These calculated values have been blurred a little, so none is exact.

The approximate HSE06 prediction for the binding energy for neutral defects (energy released on pairing) of Zr on Si's site next to interstitial F in α-quartz SiO2 (P3221) (remark: Zr_Si–F_i can rearrange into a lower defect; F_i can rearrange into a lower defect) is 0.5 eV.
Our approximate HSE06 estimate of the E$_{CBM}$ - E(+1/0) for Si-site B neighboring Si-site B in β-silicon nitride (remark: the host may rearrange around B_Si–B_Si(+1); the host may rearrange around B_Si–B_Si(0)) is 5.30 eV.
Modelling the AlN/In$_{0.25}$Al$_{0.75}$N heterojunction grown on GaN(0001) with approximate HSE06+SOC, one finds that the conduction-band offset (second layer minus the first layer) is -1.42 eV.
Approximate r2SCAN with HSE06 band edges | crystalline Ti3TaC4 on amorphous HfO2 with 7 O/nm² between them (remark: a learned potential made the glass; doubtful) | hole barrier height | about 4.21 eV
In approximate r2SCAN (VASP, unrelaxed), the electron barrier height shift associated with P for Si in the film (site 5, with 5 Ti and 3 Si as neighbours) at a contact of amorphous Ti0.50Si0.50 on Si, sample 1 is -0.15 eV.
Here the E(-1/-2) - E$_{VBM}$ for the Bi–vacancy pair in silicon (remark: at or just beyond a band edge in HSE06) is given by approximate HSE06 as about 1.59 eV.
What does approximate PBE0 give for the E(-1/-3) - E$_{VBM}$ of Al-site Si neighboring interstitial O in alpha-alumina (R-3c)? about 8.34 eV.
[approximate r2SCAN] The E(solute at interface) − E(solute in bulk GaN) for Sn replacing Ga or In at the interface of In$_{0.25}$Ga$_{0.75}$N grown on GaN(0001) (0.95 × 10¹⁴ atoms per square centimeter) is about -0.3 eV.
At the approximate HSE06 level, the E(+5/+4) - E$_{VBM}$ for Ga-site In neighboring O-site N in monoclinic gallium oxide (remark: In_Ga–N_O(+5) can rearrange into a lower defect; the host may rearrange around In_Ga–N_O(+5); In_Ga–N_O(+5) may not be converged; In_Ga–N_O(+4) can rearrange into a lower defect; In_Ga–N_O(+4) has rearranged away from the named sites; In_Ga–N_O(+4) may not be converged; the host may rearrange around In_Ga–N_O(+4)) is about 0.84 eV.
For tellurium replacing germanium or silicon at the interface between the Ge layer and the Si$_{0.25}$Ge$_{0.75}$(001) substrate (0.79 × 10¹⁴ atoms per square centimeter) (remark: the alloy is an ordered stand-in), the E(solute at interface) − E(solute in bulk Si$_{0.25}$Ge$_{0.75}$) at the approximate r2SCAN level of theory is about 0.04 eV.
Approximate r2SCAN E(solute at interface) − E(solute in bulk GaAs) for O in place of As or P at the interface of In0.5Ga0.5P on GaAs(001) (0.78×10¹⁴ per cm²): -0.6 eV.
For the maximum saddle-point energy of jumps in which the solute moves of diffusion of Co-site Ru via Co vacancies in fluorite-type cobalt disilicide (Fm-3m), approximate r2SCAN yields 2.19 eV.
Method: approximate r2SCAN; property: 3D migration energy barrier E$_{m}$; structure: B interstitial migration in wurtzite beryllium oxide (P6$_{3}$mc, charge state +3) (remark: r2SCAN's barrier changed by +0.32 eV from the smaller supercell to the larger, so it may not be converged in the cell's size); value: about 1.83 eV.
